Machine-learning estimates, not calculations

surrogate r2SCAN+rVV10 run on Zr(0001) deposited on TaN-terminated ε-Fe2N-structured Ta2N(−12−11) (remark: this method has passed no lab check, and failed one on pairs that react) finished: work of interfacial separation per unit area = 4.41 J/m2
surrogate r2SCAN+rVV10 run on AgInS2(110) (I-42d) deposited on Cu3TaSe4(110) (P-43m) finished: interface separation energy = 0.72 J/m2